Approximate values: calculated results with some random noise added.

The approximate r2SCAN+rVV10 with HSE06 band edges functional places the hole barrier from the lower sheet into the upper for arsenene on MgAl2Se4 (remark: this method failed a lab check: barrier for holes) at 0.01 eV.
For Zn_Al-Cu_i in alpha-Al2O3 (R-3c, rhombohedral) (remark: Zn_Al–Cu_i(+2) can rearrange into a lower defect; Zn_Al–Cu_i can rearrange into a lower defect), the transition level above valence band (+2/+1) expected from approximate r2SCAN is 0.98 eV.
What does approximate r2SCAN give for the lowest energy found relative to the nearest pair (charge +3, 4.5 Å apart) of F_O-V_O in bixbyite In2O3? about 0.0 eV.
If approximate r2SCAN is used for N_i migration in InGaZnO4 (P2/m, monoclinic, ordered crystalline, 3+ charge state), the resulting upper bound on the migration barrier (in all three dimensions) is 1.89 eV.
According to approximate HSE06 + SOC, the electron barrier from the first layer into the second for the In0.125Ga0.875As0.8125Sb0.1875/Al0.1875Ga0.8125As0.6875Sb0.3125 heterojunction on InP(001) equals 0.36 eV.
At the approximate r2SCAN+rVV10 level, the unrelaxed work of separation for 1L-MoTe2 on a Ni(100) electrode is 1.42 J/m².
The migration barrier (in all three dimensions) obtained with approximate r2SCAN for Ti migration by the vacancy mechanism in BN (F-43m, zinc-blende, on B's site, paired with a vacancy of B, charge -2) is about 5.2 eV.
The approximate HSE06 segregation energy (from the interior of Ge) for tellurium replacing germanium or silicon at the interface of Si0.5Ge0.5 grown on (001)-oriented germanium (1.55×10¹⁴ atoms/cm²) (remark: the alloy is an ordered stand-in) is about -0.2 eV.
For the segregation energy at the deepest site for aluminum containing dissolved hafnium at 650 kelvin, the approximate r2SCAN value is about -0.25 eV.
Property: binding energy (positive if they attract) (Fermi level at the valence band's top); system: B_Si-Se_Si in diamond cubic Si; approximate HSE06 value: about 0.70 eV.
Property: shift of the electron barrier; system: As for Si in plane 2 (site 3, with 1 Ti, 3 Ge and 1 Si as neighbours) at a contact of amorphous Ti0.33(Si,Ge)0.67 on Si0.5Ge0.5, sample 4; approximate HSE06 (VASP, unrelaxed, k points: 2) value: -0.3 eV.
The approximate r2SCAN+rVV10 with HSE06 band edges number for the electron barrier from the lower sheet into the upper of the 2D heterostructure Mo0.75W0.25S2/HfSSe is 1.19 eV.
